Si₃ZrO₈ (No. 121), (101) surface plane, from the bulk band edges | ML-r²SCAN | electron affinity 2.4 eV